Estimated by a model fitted to DFT

Crystal	Symmetry	Case	Method	Result
monoclinic InGaZnO4	No. 10	Ag–Al defect pair (Ag_In–Al_Zn), ordered alloy phase	estimated HSE06	association energy (energy cost of separating the pair) for neutral defects 2.67 eV
h-BN	-	F–Nb defect pair (F_N–Nb_B)	surrogate HSE06	association energy (energy cost of separating the pair) for (F_N–Nb_B)^{0} from F_N^{0} + Nb_B^{0} 3.06 eV
monoclinic ordered Hf0.5Zr0.5O2	No. 7	La–Cr defect pair (La_Zr–Cr_i), ordered alloy phase	surrogate HSE06	association energy (energy cost of separating the pair) for neutral defects 3.5 eV
2H-WSe2	P63/mmc	Ag on W's site next to Fe on W's site	ML-predicted HSE06	association energy (energy cost of separating the pair) for (Ag_W–Fe_W)^{-3} from Ag_W^{-1} + Fe_W^{-2} 0.04 eV